Machine-learning estimates, not calculations

Q: What does ML-r²SCAN give for migration of the Zn interstitial in ordered zinc-blende GaInAs₂ (net charge 0)?
A: The migration barrier is 0.49 eV.

Q: What does ML-predicted r²SCAN give for migration of the Pt interstitial in MgO (doubly positive)?
A: The migration barrier is 1.21 eV.